Rough figures, taken from calculations and perturbed at random

## corundum (Al<sub>2</sub>O<sub>3</sub>), C atom occupying an O lattice site neighboring a N atom occupying an O lattice site
approximate HSE06 results
charge-state transition level (+/0) referenced to the VBM: 3.41 eV

## monoclinic HfO<sub>2</sub> in P2<sub>1</sub>/c, C atom occupying an O lattice site neighboring a Si atom occupying a Hf lattice site
approximate HSE06 results
charge-state transition level (3+/2+) referenced to the VBM: 2.79 eV